Estimates, from a fitted model

For each compound: ML-estimated highest phonon frequency [wavenumbers]; ML-estimated compression modulus [GPa]; ML-estimated formation enthalpy [eV per atom]; ML-estimated hardness [GPa]; ML-estimated volume per atom V₀ [Å³]
InCl3O12 (#176) = 1277 20 -0.34 1.39 14.00
ICrSeO7 = 934 45 -1.04 4.84 13.85
GeH6C2SCl3O (P21/c) = 2736 9 -0.51 1.02 15.31
LiNbGe3O9 = 1001 72 -2.19 7.3 12.93
KEr(CO3)2 = 1495 58 -2.39 3.44 12.92
Nb3Br4Cl8 = 391 18 -1.31 1.45 26.3
Sm2Pd2Ge = 191 90 -0.97 4.73 21.2
Ni2I3 = 235 21 -0.30 1.48 27.5